Surrogate-model predictions:

Within ML-r²SCAN+rVV10, SnS(100) (Pnma) deposited on HfSe2(0001) (P-3m1) (remark: this method failed a lab check) is found to have a work of separation (WoS) of 0.32 J/m². Within ML-r2SCAN, Mn3CoSe4 (space group Pmc21) is found to have a modulus of elasticity in shear of 12.9 GPa.